Machine-learning estimates for real and hypothetical materials

La2IrNiSn4 (Pmmm) / ML-r2SCAN / transverse wave speed cT: 2.1 km s⁻¹
La6Al8Ni7Ru7 (Pm-3m) / ML-r2SCAN / transverse wave speed cT: 2.6 km s⁻¹